Estimated by a model fitted to DFT

Compound, Theory, Work of separation W_sep [J/m^2]
Cr3C2 (001) [Pnma]/YB2 (10-10) [P6/mmm] interface, ML-r2SCAN+rVV10, 5.64
Cs2S3 (010) [Cmc2_1]/KMgH3 (100) [Pm-3m] interface, ML-r2SCAN+rVV10, 0.43